# Neural-network predictions for real and hypothetical materials

[ML-r2SCAN meta-GGA] PdSe (palladium(II) selenide) (Pm-3m, No. 221): resistivity ρ at 300 K = 50 micro-ohm cm
[ML-r2SCAN meta-GGA] Al1 C3 La10 Sn6 V2 (P-3m1, No. 164): resistivity ρ at 300 K = 172 micro-ohm cm